All values below are estimates from a machine-learned model of what the named method would give, not calculations or measurements. Some random noise has been added.

Evaluating the full dissociation energy (cost of separating the cluster into a vacancy and individual dopants, all neutral) for the Al2S2V complex in diamond-cubic Ge with ML-estimated HSE06 gives about 5.4 eV.
Next is the Mg3V cluster in α-germanium with an interstitial nitrogen atom attached, where ML-estimated HSE06 puts the interstitial trapping energy (energy before capture minus energy after, neutral charge states throughout) at about 4.86 eV.
For La on Si's site next to Pt on Si's site in diamond cubic Si (Fd-3m), the binding energy E_b (> 0 is attractive) for neutral defects expected from ML-estimated HSE06 is 1.9 eV.
Based on ML-estimated HSE06, the attachment energy (one extra neutral interstitial joining a neutral cluster, positive if bound) for interstitial aluminum added to a dopant-vacancy complex of composition Zn2V in diamond cubic silicon (Fd-3m) is estimated at 3.76 eV.
Density functional theory with ML-estimated HSE06 puts the capture energy (drop in energy on adding one neutral interstitial to the neutral cluster) for one zirconium atom in an interstitial position added to a vacancy whose nearest neighbours include three Se in Ge at 2.40 eV.
With ML-estimated HSE06, the binding energy of the added interstitial for the defect in α-Ge made by adding molybdenum at an interstitial site to the MgV complex (remark: all defects neutral) is 2.2 eV.
Our ML-estimated HSE06 estimate of the complex binding energy (neutral defects, positive if bound) for the Pt<sub>i</sub>–Se<sub>Si</sub> pair in Si-I is 0.8 eV.
Checked the ML-estimated HSE06 binding energy Eb (energy cost of separating the pair) for neutral pair from neutral constituents for the Au–Co complex (Au_Si–Co_Si) in Si-I and got 0.5 eV.
[ML-estimated HSE06] The incremental interstitial binding energy for the Bi4V complex in α-Ge after capturing the F_i defect (remark: all defects neutral) is 1.2 eV.
For the defect in diamond-cubic germanium made by adding interstitial zinc to a single As2V defect, the capture energy (drop in energy on adding one neutral interstitial to the neutral cluster) expected from ML-estimated HSE06 is 4.2 eV.
Note on the N_i-Al_i complex in Si: binding energy (positive if they attract) (between neutral defects) with ML-estimated HSE06 is 2.6 eV.
For the pairing energy (positive if bound) for neutral defects for a substitutional Ni atom next to O at an interstitial site in α-Ge, the ML-estimated HSE06 value is 0.2 eV.
The short answer is that the ML-estimated HSE06 binding energy (isolated defects minus complex) for neutral defects for the Co(Si)–Ag(i) center in diamond cubic Si is 2.0 eV.
The E_bind for neutral pair from neutral constituents (positive if bound) for a nearest-neighbor Sᵢ–Ru_Ge pair in diamond-cubic Ge, according to ML-estimated HSE06, is about 1.3 eV.
